Surrogate-model predictions

The B_Si-Nb_Si complex in α-quartz SiO2 was studied in ML-HSE06, where its binding energy of the pair in charge state +1 equals 0.43 eV. Vanadium in an interstitial position neighboring carbon on the silicon site in 3C-SiC in #216 was studied in surrogate hybrid DFT (HSE06), where its binding energy of the complex (E_F at the CBM, > 0 is attractive) equals 1.94 eV. Within surrogate HSE06, the nearest-neighbour configuration of substitutional S on the O site and the N_i defect in monoclinic ZrO2 is found to have a charge-conserving binding energy for S_O(0) + N_i(-2) → S_O–N_i(-2) of 0.18 eV. Within surrogate HSE06, Mn at a site normally held by Si in the first coordination shell of the N interstitial in β-Si3N4 is found to have a reaction energy gain for Mn_Si(+1) + N_i(+1) → Mn_Si–N_i(+2) of 0.25 eV. Si occupying one Sn site as a nearest neighbour of a single C interstitial in rutile SnO2 was studied in surrogate HSE06, where its pair binding energy (Si_Sn(0) + C_i(0) → Si_Sn–C_i(0)) equals 1.44 eV. One S atom in place of a host O atom and the N_O substitutional defect side by side in bixbyite In2O3 was studied in ML-estimated HSE06, where its pair binding energy for a Fermi level at mid-gap equals 1.3 eV. Within ML-predicted HSE06, the Ca_Ge-Ti_Ge pair in α-quartz GeO2 is found to have a binding energy, neutral complex from neutral partners of 0.78 eV. Substitutional Sn on the Al site directly beside Ca at a site normally held by Al in alpha-Al2O3 in R-3c was studied in ML-predicted HSE06, where its complex binding energy with E_F at the conduction band's bottom equals -0.17 eV. Within ML-estimated HSE06, Si replacing a Hf atom beside substitutional Be on the Hf sublattice in polar orthorhombic HfO2 is found to have a neutral binding energy of 1.35 eV. Within ML-predicted HSE06, Sn at a site normally held by Al with the Co interstitial as its nearest neighbour in wurtzite AlN in P63mc is found to have a neutral complex dissociation energy of 1.58 eV. Within estimated HSE06, indium substituting for tungsten next to a molybdenum atom occupying a tungsten site in 2H-WSe2 is found to have a binding energy, neutral complex from neutral partners of -0.03 eV. Interstitial iron beside zinc substituting for gallium in wurtzite GaN was studied in ML-predicted HSE06, where its binding energy evaluated at mid-gap equals 0.87 eV.